Learned estimates of DFT results for possibly hypothetical materials (not simulated directly):

Calculations on Au2HfI6 (P21/c) with ML-DD-r2SCANH with spin-orbit coupling yield a predicted band gap Eg of 2.82 eV. With an ML model of a dielectric-dependent hybrid + SOC, we obtain for the SrTi₀.₅Hf₀.₅O₃–PbSnO₃ heterointerface (substrate: LaScO₃(001)) (remark: this method failed a lab check) a ΔEc (PbSnO₃ relative to SrHf₀.₅Ti₀.₅O₃) of -0.86 eV. With ML-r2SCAN+rVV10, we obtain for BaSrCaLaZn₆ (P4̄2m) an E_form of -0.23 eV/atom. With ML-r2SCAN, we obtain for a-HfO₂ covered by Ir₃V (remark: a learned potential made the glass) an ideal work of separation with unrelaxed surfaces of 2.40 J/m^2.